Surrogate-model predictions

Q: What does ML-estimated r2SCAN+rVV10 give for Rh(100) with an YSb(100) overlayer?
A: The interface separation energy is 3.01 J m⁻².

Q: What does ML-estimated r2SCAN+rVV10 give for HfGeO₄(001) with a TaO₂(100) overlayer (remark: this method failed a lab check: work of separation)?
A: The interface separation energy is 1.74 J m⁻².

Q: What does ML-estimated r2SCAN+rVV10 give for CoSi(111) with a Ta₂GaC(0001) overlayer?
A: The interface separation energy is 5.27 J m⁻².

Q: What does ML-estimated r2SCAN+rVV10 give for ZnSb₂O₆(101) with a TaAs₂(201̄) overlayer (remark: this method failed a lab check: work of separation)?
A: The interface separation energy is 1.07 J m⁻².

Q: What does ML-estimated r2SCAN+rVV10 give for P-3m1 HfSe2(0001) on Fm-3m CaF2(111)?
A: The interface separation energy is 0.31 J m⁻².

Task: estimate the ML-estimated r2SCAN+rVV10 result for YPO₄(110) with a CuSe₂(001) overlayer (remark: this method failed a lab check: work of separation).
Answer: interface separation energy 0.36 J m⁻²

Task: estimate the ML-estimated r2SCAN+rVV10 result for R-3c TeO3(0001) on Fm-3m Rb2Se(111).
Answer: interface separation energy 0.84 J m⁻²

Q: What does ML-estimated r2SCAN+rVV10 give for RuO₂(100) with a Ru(101̄0) overlayer?
A: The interface separation energy is 3.13 J m⁻².